Surrogate-model predictions:

ML-HSE gives Be replacing B (Be_{B}) in Tl3BSe3 [P21/m, No. 11] (remark: further charges may be stable) a transition level ε(0/-) measured from the VBM of 0.00 eV.
ML-DD-RSH-CAM predicts that N on S's site in Ag2BeGeS4 [I-4] (remark: further charges may be stable) has a transition level ε(0/-) measured from the VBM of 0.84 eV.
ML-HSE predicts that C replacing O (C_{O}) in lanthanum calcium oxyborate (Ca4LaO(BO3)3) [Cm, No. 8] (remark: further charges may be stable) has a transition level ε(0/-) measured from the VBM of 3.30 eV.
ML-HSE predicts that Li replacing Ba (Li_{Ba}) in CrCuBaSe2S [Cmcm, No. 63] (remark: further charges may be stable) has a transition level ε(0/-) measured from the VBM of 0.02 eV.
ML-r2SCAN with HSE06 band edges gives N replacing S (N_{S}) in AlAgTeS [P-1, No. 2] (remark: further charges may be stable) a transition level ε(0/-) measured from the VBM of 0.27 eV.
ML-HSE predicts that interstitial Pd in Se [P3121] (remark: further charges may be stable) has a transition level ε(0/-) measured from the VBM of 1.10 eV.
ML-r2SCAN+rVV10 with HSE06 band edges gives Bi replacing Br (Bi_{Br}) in yttrium oxybromide (YOBr) [P4/nmm, No. 129] (remark: further charges may be stable) a transition level ε(0/-) measured from the VBM of 3.33 eV.
ML-HSE gives H in an interstitial position (H_{i}) in hafnium diselenide (HfSe2) [Pa-3, No. 205] (remark: further charges may be stable) a transition level ε(0/-) measured from the VBM of 1.02 eV.
ML-DD-RSH-CAM predicts that Sb replacing Se (Sb_{Se}) in GeAsSe [Pnna, No. 52] (remark: further charges may be stable) has a transition level ε(0/-) measured from the VBM of 1.48 eV.
ML-r2SCAN with HSE06 band edges gives Ni replacing Mg (Ni_{Mg}) in Be2MgS3 [Cc, No. 9] (remark: further charges may be stable) a transition level ε(0/-) measured from the VBM of 2.77 eV.
ML-HSE gives Y replacing Cs (Y_{Cs}) in AlCs2AgSe4 [I-42m, No. 121] (remark: further charges may be stable) a transition level ε(0/-) measured from the VBM of 1.56 eV.
ML-HSE predicts that Al replacing Si (Al_{Si}) in SnBe2SiP4 [I-4, No. 82] (remark: further charges may be stable) has a transition level ε(0/-) measured from the VBM of 0.05 eV.
ML-r2SCAN with HSE06 band edges predicts that Sn replacing In (Sn_{In}) in InCu2BSe4 [I-4, No. 82] (remark: further charges may be stable) has a transition level ε(0/-) measured from the VBM of 1.45 eV.
ML-HSE predicts that O on F's site in HfF4 [P21/c] (remark: further charges may be stable) has a transition level ε(0/-) measured from the VBM of 3.71 eV.
ML-r2SCAN+rVV10 with HSE06 band edges gives Al replacing Zr (Al_{Zr}) in ZrHf3S8 [R-3m, No. 166] (remark: further charges may be stable) a transition level ε(0/-) measured from the VBM of 0.18 eV.
ML-HSE predicts that Rh replacing Se (Rh_{Se}) in Cd4Te3Se [P-43m, No. 215] (remark: further charges may be stable) has a transition level ε(0/-) measured from the VBM of 0.77 eV.
ML-HSE gives C replacing N (C_{N}) in SrSi6N8 [Imm2, No. 44] (remark: further charges may be stable) a transition level ε(0/-) measured from the VBM of 1.53 eV.
ML-HSE predicts that In replacing Cd (In_{Cd}) in B1 cadmium selenide (remark: further charges may be stable) has a transition level ε(0/-) measured from the VBM of 0.88 eV.
ML-r2SCAN with HSE06 band edges predicts that Ti on In's site in In2WO5(O2) [P21/c] (remark: further charges may be stable) has a transition level ε(0/-) measured from the VBM of 3.49 eV.
ML-HSE gives Li on Ca's site in BaCa2Si3O9 [P-1] (remark: further charges may be stable) a transition level ε(0/-) measured from the VBM of 0.92 eV.
ML-HSE predicts that Pm replacing Zn (Pm_{Zn}) in BeZn3Te4 [I-42m, No. 121] (remark: further charges may be stable; 4f levels left out) has a transition level ε(0/-) measured from the VBM of 2.23 eV.
ML-HSE predicts that the N self-interstitial (N_{i}) in N2H8MoS4 [Pnma, No. 62] (remark: further charges may be stable) has a transition level ε(0/-) measured from the VBM of 1.56 eV.
ML-r2SCAN with HSE06 band edges predicts that C replacing P (C_{P}) in SrP2 [P21/c, No. 14] (remark: further charges may be stable) has a transition level ε(0/-) measured from the VBM of 0.84 eV.